# Neural-network predictions for possibly hypothetical materials (not simulated directly)

ML-HSE run on orthorhombic HgK₂I₃Cl [Immm] finished: predicted band gap = 1.7 eV
ML-HSE run on monoclinic La₂Gd₁₆O₂₇ [C2/m] finished: predicted band gap = 5.1 eV
ML-HSE run on CeSeS [Pnma] finished: predicted band gap = 0.5 eV
ML-G0W0 with spin-orbit coupling run on BeBiTiO3F3 [Pc] finished: predicted band gap = 5.2 eV
ML-HSE run on KAuMnCl6 [P21] finished: predicted band gap = 2.0 eV
ML-HSE run on triclinic N₂₀H₁₆F₈I₄O₄ [P-1] finished: predicted band gap = 4.2 eV
ML-HSE run on KMg(SO4)2 [P-3] finished: predicted band gap = 0.1 eV
ML-HSE run on orthorhombic NbScF₇ [Imma] finished: predicted band gap = 2.6 eV
ML-HSE run on cubic PdCeSr₂O₆ [Fm-3m] finished: predicted band gap = 3.1 eV
ML-HSE run on Bi2MoC4N10O8 [P21/c] finished: predicted band gap = 2.8 eV
ML-HSE run on tetragonal NiGd₄Te₂ [P4₂mc] finished: predicted band gap = 0.0 eV
ML-HSE run on Sc4GeSiC [Cmcm] finished: predicted band gap = 0.0 eV